Estimated by a model fitted to DFT

crystal  symmetry  case  theory  remark  result
monoclinic HfO2  P21/c  As_Hf-Si_Hf complex  ML-predicted HSE06  shallow levels aren't counted  (-3/-4) level measured from the valence band maximum 5.18 eV
α-quartz SiO2  -  Fe_i-O_i pair  surrogate HSE06  shallow levels aren't counted  ε(-1/-2) − E_V 6.72 eV
Si-I  -  1NN complex of an extra F atom between lattice sites with an interstitial Fe atom  ML-HSE06  shallow levels aren't counted  location of ε(+1/0) above the valence band edge 0.33 eV
w-AlN  -  Ga_N substitutional defect paired with Nb occupying one Al site at nearest-neighbour distance  ML-HSE06  shallow levels aren't counted  ε(+1/0) above the valence band maximum 3.01 eV
Hf0.5Zr0.5O2 in hafnia's polar orthorhombic form, with Hf and Zr in alternate (001) planes  -  La on Hf's site next to Mg on Zr's site  surrogate HSE06  shallow levels aren't counted  transition level above valence band (0/-1) 1.04 eV
3C-SiC  -  nearest-neighbour configuration of Mg at a site normally held by C and a single Ag atom replacing C  ML-predicted HSE06  shallow levels aren't counted  transition level above valence band (+1/0) 0.98 eV